Machine-learning estimates, not calculations

{"compound": "SrCl2(110)/Sc2O3(110)", "method": "ML-r2SCAN+rVV10", "separation work [J/m^2]": 1.2}
{"compound": "Rh(110)/TlInSe2(100)", "method": "ML-r2SCAN+rVV10", "remark": "this method failed a lab check: work of separation", "separation work [J/m^2]": 1.8}
{"compound": "Ho(10-11)/hexagonal NbN(10-11)", "method": "ML-r2SCAN+rVV10", "separation work [J/m^2]": 3.4}
{"compound": "Zr(0001) on top of N-terminated ε-Fe2N-type Ta2N(−12−11)", "method": "ML-r2SCAN+rVV10", "remark": "this method has passed no lab check, and failed one on pairs that react", "ideal work of separation (W_sep) [J/m^2]": 4.7}
{"compound": "In(101) on top of TiAl-terminated antiperovskite-type Ti3AlC(001)", "method": "ML-r2SCAN+rVV10", "remark": "this method has passed no lab check, and failed one on pairs that react", "ideal work of separation (W_sep) [J/m^2]": 2}
{"compound": "WP2(010)/Sr2In2O5(100)", "method": "ML-r2SCAN+rVV10", "remark": "this method failed a lab check: work of separation", "separation work [J/m^2]": 1.7}
{"compound": "WO3(001)/PdS2(001)", "method": "ML-r2SCAN+rVV10", "separation work [J/m^2]": 0.3}
{"compound": "Ti5Si3(10-10)/Ca2Al2O5(010)", "method": "ML-r2SCAN+rVV10", "remark": "this method failed a lab check: work of separation", "separation work [J/m^2]": 2.6}
{"compound": "C2/m Pt3Si(110) on R-3m Bi2Se3(0001)", "method": "ML-r2SCAN+rVV10", "remark": "this method failed a lab check: work of separation", "separation work [J/m^2]": 0.9}
{"compound": "cubic CdS(110)/TiS3(001)", "method": "ML-r2SCAN+rVV10", "separation work [J/m^2]": 0.3}
{"compound": "Zr(0001)/Co2MnGe(110)", "method": "ML-r2SCAN+rVV10", "separation work [J/m^2]": 4.3}
{"compound": "P63/mmc Er(0001) on I-4 Ni3P(100)", "method": "ML-r2SCAN+rVV10", "separation work [J/m^2]": 3.9}
{"compound": "P-3m1 Ta2C(10-10) on I41/amd YSi2(101)", "method": "ML-r2SCAN+rVV10", "separation work [J/m^2]": 4.2}
{"compound": "Sn(110)/WSi2(001)", "method": "ML-r2SCAN+rVV10", "separation work [J/m^2]": 1.7}
{"compound": "Al(111) on top of Sr-terminated cubic perovskite-type SrMoO3(001)", "method": "ML-r2SCAN+rVV10", "remark": "this method has passed no lab check, and failed one on pairs that react", "ideal work of separation (W_sep) [J/m^2]": 1}
{"compound": "RbDyO2(10-14)/Pb2ZrTiO6(110) [perovskite (100)]", "method": "ML-r2SCAN+rVV10", "separation work [J/m^2]": 1.4}